# Approximate values from a learned model for known or invented materials

Formula; Space group; Theory; Hole effective mass m_h* [mₑ]
Na2CaMnAl2(PO4)2(OH)2F4; No. 2; ML-r2SCAN+U; 19.4
Rb2AlNb3O12; No. 166; ML-DFT-r2SCAN; 3.23
CsK5Cl6; No. 12; ML-r2SCAN+rVV10; 4.4
KNa2LiH4; No. 63; ML-DFT-r2SCAN; 2.53
Ba24Pt3ZrTi20O72; No. 156; ML-DFT-r2SCAN; 6.7
Na4La3CrTe8; No. 166; ML-DFT-r2SCAN; 0.77
C2H10BGa; No. 58; ML-r2SCAN+rVV10; 2.99
Cs3RbK2I6; No. 12; ML-r2SCAN+rVV10; 3.02
KAgS2O7; P-1; ML-DFT-r2SCAN; 9.4
Cs2LaPuSe4; No. 10; ML-r2SCAN+rVV10; 1.42
Mg3Si5As5P3; No. 88; ML-r2SCAN+rVV10; 0.95
potassium tetrachlorozincate; No. 11; ML-r2SCAN+rVV10; 1.98